Machine-learning estimates, not calculations

{"compound": "α-quartz SiO2", "system": "Be on Si's site next to Ge on Si's site", "method": "ML-predicted HSE06", "neutral-state association energy [eV]": 0.27}
{"compound": "3C-SiC", "space_group": "F-43m", "system": "Al_Si-Zn_C pair", "method": "ML-predicted HSE06", "binding energy of the complex formed via Al_Si(-1) + Zn_C(0) → Al_Si–Zn_C(-1) [eV]": 0.52}
{"compound": "2H-MoS2", "system": "Te at a site normally held by S directly beside the La-on-Mo substitution", "method": "surrogate HSE06", "binding energy (Fermi level at mid-gap) [eV]": 0}
{"compound": "monoclinic HfO2", "space_group": "P21/c", "system": "1NN complex of Ba on the Hf sublattice with substitutional Na on the Hf site", "method": "ML-HSE06", "binding energy (positive if they attract) (Fermi level at the conduction band's bottom) [eV]": -0.73}